{"compound": "PbSnBr4", "space_group": "P2/m", "method": "ML-r2SCAN+rVV10", "formation energy [eV/atom]": -0.9}
{"compound": "monoclinic Sr3Al10GeSe20", "space_group": "C2/m", "method": "ML-r2SCAN", "predicted electronic band gap [eV]": 1.7}
{"compound": "InP–InGaP (In fraction 0.8125) heterointerface, strained to In0.375Ga0.625As (001)", "method": "ML-HSE06 + SOC", "remark": "this method failed a lab check", "Ev(InP) - Ev(In0.8125Ga0.1875P) [eV]": 0.0}
{"compound": "Im-3m Ra(111) on I4/mmm OsAl2(001)", "method": "ML-r2SCAN+rVV10 with HSE06 band edges", "remark": "this method failed a lab check", "barrier height ΦBn [eV]": 0.4}
{"compound": "trigonal SrTm3Si10Ag3Ir3", "space_group": "P-3m1", "system": "(01-13)-oriented surface", "method": "ML-r2SCAN", "E_surf [J m⁻²]": 1.2}
{"compound": "tetragonal TaCuGa", "space_group": "I4/mmm", "system": "Cu_Ta + Ta_Cu antisite pair, charge: 0", "method": "ML-r2SCAN", "site-exchange energy for two neighboring atoms [eV]": 2.2}
{"compound": "orthorhombic Sc2NbRu3", "space_group": "Cmmm", "method": "ML-r2SCAN", "ρ(300 K) [μΩ·cm]": 6}
{"compound": "glassy S0.45Ge0.4Se0.15", "method": "ML-r2SCAN with HSE06's shift", "remark": "a learned potential made the glass; this method failed a lab check", "predicted optical gap E_opt from Tauc extrapolation [eV]": 1.7}
{"compound": "rhombohedral LiIrS2", "space_group": "R3m", "system": "T/K = 300", "method": "ML-r2SCAN", "kL (no isotope scattering) [W/(m K)]": 11}
{"compound": "film of Pnma SrCaSi(001) on I-42d CuInS2(103)", "method": "ML-r2SCAN+rVV10 with HSE06 band edges", "Ev(SrCaSi) - Ev(CuInS2) [eV]": 0.5}
{"compound": "amorphous Fe64B25Co11", "method": "ML-r2SCAN", "remark": "a learned potential made the glass", "formation energy per atom (E_form) [eV/atom]": 0.0}
{"compound": "cubic Mg32Si15C", "space_group": "Im-3m", "system": "C vacancy", "method": "ML-HSE06", "remark": "further charges may be stable", "ε(+1/0) − Ev [eV]": 0.5}
{"compound": "orthorhombic Y6Co3Ni", "space_group": "Imma", "system": "(001)-oriented surface", "method": "ML-r2SCAN", "E_surf [J m⁻²]": 1.0}
{"compound": "β-Al1.25In0.5Ga0.25O3–β-Al0.5In0.25Ga1.25O3 heterointerface, strained to β-Al1.25Ga0.75O3 (010)", "method": "an ML model of a dielectric-dependent hybrid + SOC", "remark": "this method failed a lab check", "Ev(β-Al1.25In0.5Ga0.25O3) - Ev(β-Al0.5In0.25Ga1.25O3) [eV]": -0.2}
{"compound": "hexagonal CaMgRh2O5", "space_group": "P6_3/mmc", "system": "neutral O vacancy, O-rich conditions", "method": "ML-r2SCAN", "energy of formation [eV]": 3.2}
{"compound": "K dissolved in Ni at 550 K", "method": "ML-r2SCAN", "ΔG_seg at grain boundaries [eV]": -2.0}
{"compound": "YO", "space_group": "Pmmn", "method": "ML-r2SCAN", "ρ(300 K) [μΩ·cm]": 44}
{"compound": "hexagonal YNbTe4", "space_group": "P-6m2", "method": "ML-r2SCAN+rVV10", "shear modulus G [GPa]": 16}
{"compound": "amorphous Si62Y26Sc12 oxynitride with 21% N", "method": "ML-r2SCAN", "remark": "a learned potential made the glass", "predicted gap with tail states [eV]": 3.6}
{"compound": "amorphous Ba0.7Sc0.3O1.15 on a GaN substrate", "method": "ML-r2SCAN with hybrid band edges", "remark": "a learned potential made the glass; this method failed a lab check", "conduction band offset (barrier for electrons) [eV]": 1.2}
{"compound": "tetragonal In3Ru2Pd", "space_group": "P4/mmm", "method": "ML-r2SCAN", "K0 [GPa]": 160}
{"compound": "largely disordered Ga3Y/amorphous ZrO2 interface", "method": "ML-r2SCAN", "remark": "a learned potential made the glass; this method failed a lab check", "Φm,eff [eV]": 3.6}
{"compound": "triclinic K3TlAc2O6", "space_group": "P1", "method": "ML-HSE06", "predicted electronic band gap [eV]": 2.7}
{"compound": "monoclinic Lu2B4O9", "space_group": "C2", "system": "H interstitial", "method": "ML-r2SCAN with HSE06 band edges", "remark": "further charges may be stable", "ε(+1/0) − Ev [eV]": 4.1}